LaIr2 on AlN(0001) by ML-r²SCAN with HSE06 band edges (remark: this method failed a lab check) => electron barrier 3.01 eV
N-terminated diamond(001)–HfPt₃ interface by ML-r²SCAN with HSE06 band edges (remark: this method failed a lab check) => electron barrier 3.41 eV